Estimates, from a fitted model

Columns: ML-estimated linear thermal expansion coefficient [10⁻⁶ K⁻¹]; ML-estimated highest phonon frequency [cm⁻¹]; ML-estimated thermal conductivity [W/(cm K)]; ML-estimated modulus of elasticity [GPa]
Mn3Sn0.8Ge0.2 = 18.3 250 0.036 122
FeNaO₈Si₂Zn₂ = 7.7 1034 0.027 102
SeF (#41) = 37.9 481 0.015 14.2
Al₂PbI₆O = 22.8 632 0.0046 17.0
Ni₂C = 11.7 740 0.27 189
I41/amd ReSiO4 = 4.0 1013 0.10 255
Sn₀.₈V₀.₂O₂ = 5.6 816 0.13 252
Pb₂.₉Sn₀.₁O₄ = 15.7 581 0.012 52
KY(TeO₄)₂ = 11.4 810 0.029 101
FeN₃ = 16.1 1724 0.13 105
Ti₃In₄O₁₂ = 10.0 778 0.028 218
Ta₅N₃ (#140) = 6.8 630 0.22 403
H3Pb3C8O13 = 22.5 2531 0.016 39.3
Zn₄SiP₄O₁₆ = 7.7 1270 0.021 81
ScRuIn₅ (#123) = 15.1 225 0.38 105
FK₀.₉₈Na₀.₀₂ = 34.0 215 0.048 41.1